Neural-network predictions for materials that may not exist (not first-principles results).

IrGa/AlGaSb2(001) by ML-r2SCAN with HSE06 band edges (remark: this method failed a lab check) → electron Schottky barrier 0.46 eV
Pd2AgSn8 (001) in C2/m by ML-r2SCAN → surface energy 0.48 J m⁻²
Ba2Pd3RhAs4 in P-4m2 by ML-r2SCAN → plasma frequency 3.75 eV
GaTi4O3 in P-3m1, Ti_Ga + Ga_Ti antisite pair, charge: 0 by ML-r2SCAN → formation energy of a pair of neighbouring anti-site defects 2.59 eV
body-centered cubic Mo, dilute solid solution of zirconium by ML-r2SCAN → enthalpy of solution from the pure element -0.18 eV
Fe6GeB2 (011) in Immm by ML-r2SCAN → surface energy 2.00 J m⁻²
a-AlBOxNy (Al:B = 90:10, O:N = 47:53) by ML-r2SCAN+rVV10 (remark: a learned potential made the glass) → elastic modulus (E) 196 GPa
Ga0.3125In0.6875P/Ga0.75In0.25As heterojunction, (001) orientation, at the in-plane lattice constant of InP by ML-HSE06 with spin–orbit coupling (remark: this method failed a lab check) → conduction-band edge of In0.25Ga0.75As above that of In0.6875Ga0.3125P -0.32 eV
Ti5AlB8 in I-43m by ML-r2SCAN → elastic shear modulus 204 GPa
Sr8Mg3ZnFe8O24 in P-1, Ir on Fe's site, in the growth that favours it most by ML-r2SCAN with HSE06 band edges (remark: further charges may be stable) → formation energy (EF = Eg/2) 1.36 eV
NaTlTiCl6 in P312 by ML-r2SCAN+rVV10 → formation energy per atom -1.78 eV per atom
amorphous Zr67La33 oxide by ML-r2SCAN+rVV10 (remark: a learned potential made the glass) → elastic modulus (E) 114 GPa